Values estimated by a neural network

At the ML-r2SCAN+rVV10 level, Fe2ScSbS5 (space group P-1) shows an electron band mass of 2.4 m₀. According to ML-r2SCAN+U+rVV10, V3SeI4Cl3 (space group C2/m) has an electron band mass of 6 m₀.